Calculated results with some random noise added

- α-quartz SiO2 (P3221), Zr on Si's site next to interstitial F: approximate DFT-HSE06 (remark: Zr_Si–F_i can rearrange into a lower defect; F_i can rearrange into a lower defect) E_bind (isolated defects minus complex) for neutral pair from neutral constituents 1.47 eV
- 2H-AlN, complex formed by an Y-for-Al substitution and an Y-for-Al substitution: approximate DFT-HSE06 E_bind (isolated defects minus complex) for Y_Al^0 + Y_Al^+ → (Y_Al-Y_Al)^+ -0.11 eV
- monoclinic HfO2, complex formed by N in an interstitial position and a S-for-O substitution: approximate DFT-HSE06 (remark: S_O–N_i(+8) may not be converged; S_O–N_i(+6) may not be converged; S_O–N_i can rearrange into a lower defect; a level of S_O–N_i may be missing) charge-state transition level (8+/6+) referenced to the VBM 0.71 eV
- sinoite (Si2N2O), complex formed by H in an interstitial position and an Al-for-Si substitution: approximate DFT-HSE06 E_bind (isolated defects minus complex) for E_F = E_v + E_g/2 1.17 eV
- 4H-SiC, complex formed by a P-for-Si substitution and a B-for-C substitution: approximate DFT-HSE06 E_bind (isolated defects minus complex) for neutral pair from neutral constituents 3.93 eV
- diamond cubic Si (Fd-3m), complex formed by N in an interstitial position and a substitutional Bi dopant: approximate DFT-HSE06 E_bind (isolated defects minus complex) for Bi_Si^+ + N_i^0 → (Bi_Si-N_i)^+ 0.68 eV
- monoclinic ZrO2 (P21/c), Ca on Zr's site next to Cl on O's site: approximate DFT-HSE06 (remark: the host may rearrange around Ca_Zr–Cl_O(+2); a lower state of Ca_Zr–Cl_O(+2) may be missing; the host may rearrange around Ca_Zr(0)) E_bind (isolated defects minus complex) for Ca_Zr^0 + Cl_O^2+ → (Ca_Zr-Cl_O)^2+ 0.71 eV
- α-GaN, complex formed by a N-site vacancy and a B-for-Ga substitution: approximate DFT-HSE06 E_bind (isolated defects minus complex) for B_Ga^0 + V_N^+ → (B_Ga-V_N)^+ 0.73 eV
- diamond-cubic Ge (Fd-3m), C on Ge's site next to In on Ge's site: approximate DFT-HSE06 E_bind (isolated defects minus complex) for neutral pair from neutral constituents -0.07 eV
- α-quartz GeO2, complex formed by H in an interstitial position and an Al-for-Ge substitution: approximate DFT-HSE06 E_bind (isolated defects minus complex) for Al_Ge^- + H_i^+ → (Al_Ge-H_i)^0 1.06 eV
- YOF (R-3m), Sc migration by the vacancy mechanism, rhombohedral, on Y's site, paired with a vacancy of Y, charge -3: approximate DFT-r2SCAN migration energy barrier E_m parallel to the (0 0 1) plane 2.79 eV
- bixbyite In2O3, complex formed by a Zn-for-In substitution and a Mo-for-In substitution: approximate DFT-HSE06 E_bind (isolated defects minus complex) for Mo_In^3+ + Zn_In^- → (Mo_In-Zn_In)^2+ 1.45 eV